1. LiSbSe2 (Pnma), Se vacancy: ML-HSE (remark: further charges may be stable) (0/−) thermodynamic transition level above the valence band edge 1.50 eV
2. AgMg$_2$GaS$_4$ (I-42m, No. 121), sulfur-site nitrogen: ML-HSE (remark: further charges may be stable) (0/−) thermodynamic transition level above the valence band edge 0.90 eV